Estimated by a model fitted to DFT

ML-r2SCAN+rVV10 predicts that the orthorhombic PdGe (101)/orthorhombic Pt2Ge3 (001) interface has a work of separation of 2.27 J/m².

ML-r2SCAN+rVV10 gives Fm-3m Ag(111) on P4/nmm InBi(001) a work of separation of 0.93 J/m².

ML-r2SCAN+rVV10 gives a NiAl (110)/B-terminated ScB2 (11−21) (aluminium diboride type) stack (remark: this method has passed no lab check, and failed one on pairs that react) a work of separation of 3.52 J/m².

ML-r2SCAN+rVV10 gives the cubic Na2S (110)/orthorhombic K2Se3 (110) interface a work of separation of 0.39 J/m².

ML-r2SCAN+rVV10 predicts that the hexagonal Zr5Si3 (10-10)/tetragonal BaTe2 (112) interface (remark: this method failed a lab check: work of separation) has a work of separation of 2.14 J/m².

ML-r2SCAN+rVV10 gives P42/nmc ZrO2(001) on Fm-3m NaF(100) a work of separation of 0.59 J/m².

ML-r2SCAN+rVV10 predicts that the monoclinic InTaO4 (010)/tetragonal HfO2 (001) interface has a work of separation of 2.68 J/m².

ML-r2SCAN+rVV10 gives Fm-3m PbS(110) on R-3m RbLuO2(0001) a work of separation of 0.37 J/m².

ML-r2SCAN+rVV10 predicts that an AgMg (110)/LaOBr (001) (matlockite type) stack (remark: this method failed a lab check: a work of adhesion's change between two substrates) has a work of separation of 0.24 J/m².

ML-r2SCAN+rVV10 gives P42/mnm Ti2N(110) on P-3m1 MgI2(0001) (remark: this method failed a lab check: work of separation) a work of separation of 0.49 J/m².

ML-r2SCAN+rVV10 gives the orthorhombic Y3Ge4 (001)/rhombohedral RbHoO2 (10-11) interface (remark: this method failed a lab check: work of separation) a work of separation of 1.12 J/m².

ML-r2SCAN+rVV10 gives the tetragonal AgTcO4 (101)/tetragonal ZnCN2 (110) interface a work of separation of 0.79 J/m².

ML-r2SCAN+rVV10 predicts that the orthorhombic Ni2Si (100)/tetragonal NbPd3 (001) interface has a work of separation of 4.19 J/m².

ML-r2SCAN+rVV10 predicts that the tetragonal Pa (110)/hexagonal Hf2S (0001) interface has a work of separation of 3.38 J/m².

ML-r2SCAN+rVV10 predicts that the tetragonal Mo3B2 (201)/cubic SrZrO3 (100) interface (remark: this method failed a lab check: work of separation) has a work of separation of 1.58 J/m².

ML-r2SCAN+rVV10 predicts that the TiSi2 (001) [Cmcm]/cubic NaH (100) interface (remark: this method failed a lab check: work of separation) has a work of separation of 0.78 J/m².

ML-r2SCAN+rVV10 predicts that a TiN (001)/CaO (110) (rock salt type) stack (remark: this method failed a lab check: a work of adhesion's change between two substrates) has a work of separation of 1.25 J/m².

ML-r2SCAN+rVV10 gives the monoclinic Ga2O3 (100)/orthorhombic SrHfO3 (010) interface a work of separation of 1.93 J/m².

ML-r2SCAN+rVV10 predicts that a Ta (110)/NbSi2 (0001) (C40 type) stack (remark: this method has passed no lab check, and failed one on pairs that react) has a work of separation of 4.97 J/m².

ML-r2SCAN+rVV10 gives Fm-3m ZrB12(100) on I-42d CaGeN2(001) (remark: this method failed a lab check: work of separation) a work of separation of 3.25 J/m².

ML-r2SCAN+rVV10 predicts that the tetragonal TiH2 (101)/tetragonal BiOBr (001) interface (remark: this method failed a lab check: work of separation) has a work of separation of 0.35 J/m².

ML-r2SCAN+rVV10 predicts that a CoAl (110)/MgCO3 (10−14) (calcite type) stack (remark: this method failed a lab check: a work of adhesion's change between two substrates) has a work of separation of 0.47 J/m².

ML-r2SCAN+rVV10 gives the orthorhombic Zr3AlN (001)/cubic CaF2 (111) interface (remark: this method failed a lab check: work of separation) a work of separation of 0.72 J/m².

ML-r2SCAN+rVV10 predicts that I-42m Cu2ZnGeSe4(001) on P4/nmm CaHI(001) has a work of separation of 0.33 J/m².

ML-r2SCAN+rVV10 gives the tetragonal Ga2Te5 (101)/tetragonal Ga2AsP (112) [zincblende (110)] interface a work of separation of 0.88 J/m².

ML-r2SCAN+rVV10 gives the tetragonal Mo5Si3 (100)/cubic HgPo (100) interface a work of separation of 2.78 J/m².

ML-r2SCAN+rVV10 predicts that the cubic Cu (111)/cubic ScRh3 (110) interface has a work of separation of 3.45 J/m².

ML-r2SCAN+rVV10 predicts that the cubic ZrN (100)/hexagonal MoP (10-11) interface has a work of separation of 2.74 J/m².

ML-r2SCAN+rVV10 predicts that Pmmn RuB2(110) on P21/c Ba3As14(010) (remark: this method failed a lab check: work of separation) has a work of separation of 1.21 J/m².

ML-r2SCAN+rVV10 predicts that the cubic CdSe (100)/cubic TiPtSn (100) interface has a work of separation of 1.76 J/m².

ML-r2SCAN+rVV10 gives P-6m2 TaN(10-10) on Fm-3m Cu(111) a work of separation of 1.88 J/m².

ML-r2SCAN+rVV10 gives a Cu (001)/ThO2 (110) (fluorite type) stack (remark: this method failed a lab check: a work of adhesion's change between two substrates) a work of separation of 1.03 J/m².